A fitted model's guesses for materials that may not exist.

rubidium permanganate in Pnma, no. 62; ML-r²SCAN+U+rVV10; formation energy per atom: -1.52 eV per atom
interface of In0.125Al0.875As with In0.8125Al0.0625Ga0.125As0.5P0.5 on a (001) GaSb substrate; ML-HSE06 + SOC (remark: this method failed a lab check); barrier height for electrons going from the first layer to the second layer: -0.55 eV
interface of Zn0.6875Cd0.3125Se with Zn0.0625Cd0.5Mg0.4375S0.625Se0.375 on a (001) Zn0.75Cd0.25Se substrate; ML-HSE06 + SOC (remark: this method failed a lab check); barrier height for holes going from the first layer to the second layer: 0.66 eV
Y2Mg3Be3N6 in Cmmm; ML-HSE06 with spin-orbit coupling where it matters, over all directions; electron effective mass m*: 0.48 m0
amorphous Al0.49Zr0.27Ga0.18Hf0.06O1.665; ML-r2SCAN meta-GGA (remark: a learned potential made the glass); static dielectric constant: 13.6
TiSe/CdSe(0001) Schottky junction; ML-r2SCAN meta-GGA; energy per unit interface area: 0.07 J m⁻²
amorphous Bi0.66Al0.29Te0.05O1.525; ML-r²SCAN+rVV10 (remark: a learned potential made the glass); energy of formation ΔEf: -1.83 eV per atom
Ca3AsO in Pm-3m, no. 221, (210) face; ML-r2SCAN meta-GGA; E_vac − EF: 2.95 eV